Machine-learning estimates, not calculations

Crystal, Symmetry, Case, Method, Remark, Result
bixbyite Y2O3, Ia-3, "P hopping between interstitial positions, charge state -1", ML-HSE06, -, migration barrier 1.44 eV
HfO2, P21/c, "B migration by the interstitial mechanism, monoclinic, charge -1", surrogate HSE06, -, migration barrier 1.71 eV
2H-WS2, P63/mmc, substitutional Ga impurity at the W site complexed with a substitutional Ta impurity at the W site, surrogate HSE06, -, complex binding energy for neutral defects (energy released on pairing) 0.13 eV
wurtzite AlN, -, substitutional Fe impurity at the Al site complexed with a vacant Al site, ML-predicted HSE06, shallow levels aren't counted, double acceptor level (-/2-) below Ec 3.22 eV
HfZrO4, Pc, "Fe on Hf's site next to La on Hf's site, an ordered alloy", ML-HSE06, -, complex binding energy for (Fe_Hf–La_Hf)⁺ from Fe_Hf⁺ + La_Hf⁰ (energy released on pairing) 0.56 eV
BN, F-43m, substitutional Br impurity at the N site complexed with a substitutional Ta impurity at the B site, ML-HSE06, shallow levels aren't counted, donor level (+/0) above Ev 4.72 eV
diamond-cubic Ge, Fd-3m, Cu on Ge's site next to interstitial Na, ML-HSE06, shallow levels aren't counted, transition level (0/2-) above Ev 0.3 eV
monoclinic ZrO2, -, Co interstitial complexed with a N interstitial, ML-estimated HSE06, shallow levels aren't counted, triple acceptor level (2-/3-) above Ev 5.16 eV
wurtzite ZnO, P63mc, Hf on Zn's site next to Zn on O's site, surrogate HSE06, -, complex binding energy for (Hf_Zn–Zn_O)⁺ from Hf_Zn²⁺ + Zn_O⁰ + e⁻ (energy released on pairing) 0.68 eV
alpha-Al2O3, -, substitutional Fe impurity at the Al site complexed with a substitutional Si impurity at the Al site, estimated HSE06, -, complex binding energy for (Fe_Al–Si_Al)⁺ from Fe_Al⁰ + Si_Al⁺ (energy released on pairing) 0.09 eV
wurtzite BeO, P63mc, substitutional Si impurity at the Be site complexed with a substitutional Te impurity at the O site, ML-predicted HSE06, shallow levels aren't counted, transition level (2-/4-) below Ec 0.36 eV
hexagonal GaN, -, substitutional S impurity at the N site complexed with a Cl interstitial, ML-estimated HSE06, -, complex binding energy for (S_N–Cl_i)⁺ from S_N⁺ + Cl_i⁰ (energy released on pairing) -0.02 eV